{"formula": "amorphous Hf–Y–Al–O (23.3 at.% Hf, 8.1 at.% Y, 3.9 at.% Al and 64.7 at.% O)", "xc": "ML-r2SCAN", "remark": "a learned potential made the glass", "static dielectric constant": 18}
{"formula": "amorphous CoBH (atomic ratio Co:B:H = 27:30:43, 2.288 g/cm3)", "xc": "ML-r2SCAN", "remark": "a learned potential made the glass", "static dielectric constant": 14}
{"formula": "amorphous Hf–Si–Al–O (17.3 at.% Hf, 13.5 at.% Si, 3 at.% Al and 66.2 at.% O)", "xc": "ML-r2SCAN", "remark": "a learned potential made the glass", "static dielectric constant": 10}
{"formula": "amorphous Ti–Si–Al–O (15.6 at.% Ti, 14.3 at.% Si, 4.1 at.% Al and 66 at.% O)", "xc": "ML-r2SCAN", "remark": "a learned potential made the glass", "static dielectric constant": 10}
{"formula": "amorphous Sb19Se52S29", "xc": "ML-r2SCAN", "remark": "a learned potential made the glass", "static dielectric constant": 14}
{"formula": "amorphous B–Si–O (26.8 at.% B, 11 at.% Si and 62.2 at.% O)", "xc": "ML-r2SCAN", "remark": "a learned potential made the glass", "static dielectric constant": 3.6}
{"formula": "amorphous TaSeS (atomic ratio Ta:Se:S = 60:16:24)", "xc": "ML-r2SCAN", "remark": "a learned potential made the glass", "static dielectric constant": 18}
{"formula": "amorphous Si60Ge33Ca7 oxide", "xc": "ML-r2SCAN", "remark": "a learned potential made the glass", "static dielectric constant": 5.1}
{"formula": "amorphous Ge53Sb15Te32", "xc": "ML-r2SCAN", "remark": "a learned potential made the glass", "static dielectric constant": 31}
{"formula": "amorphous Zn33Sn26Co21In20 oxide", "xc": "ML-r2SCAN", "remark": "a learned potential made the glass", "static dielectric constant": 15}
{"formula": "amorphous Sc60Ga40 oxide", "xc": "ML-r2SCAN", "remark": "a learned potential made the glass", "static dielectric constant": 17}
{"formula": "amorphous Al53B36Ge11 oxide", "xc": "ML-r2SCAN", "remark": "a learned potential made the glass", "static dielectric constant": 6.6}